Surrogate-model predictions for possibly hypothetical materials (not simulated directly)

With ML-r2SCAN + SOC, we obtain for Cs₃CdPO₃I₄ (space group Pnma) a valence-band linear Rashba/Dresselhaus spin-splitting coefficient of 0.000 eV Å.